| Formula | Space group | System | Theory | Barrier height for migration [eV] |
|---|---|---|---|---|
| hexagonal SrPtZn4 | P-6m2, no. 187 | migration of the Pt vacancy, path: the easiest | ML-r2SCAN on a learned potential's paths | 1.62 |